Estimates, from a fitted model

Columns: ML-estimated band-gap energy [electron-volts]; ML-estimated static dielectric constant ε(0); ML-estimated Young's modulus [GPa]
cubic CsCa₀.₉₈Tm₀.₀₂Cl₁.₄₄I₁.₅₆ (Pm3̄m) = 6.07, 7.8, 24
Al0.2Cd0.55Sb0.45Te0.8 = 0.99, 18.8, 39
Sr₂SmAlTe₅ = 1.49, 15.1, 46
Na₂MnO₂ = 2.74, 10.4, 90
LuSc(RuO3)2 = 0.56, 16.1, 200
orthorhombic LaCrSe₃ (Pna2₁) = 0.64, 21.1, 90
Ba₂GeSe₂S₂ = 2.67, 12.2, 42
K₂Cd₀.₆Mn₂.₄Cl₈ = 4.62, 7.0, 24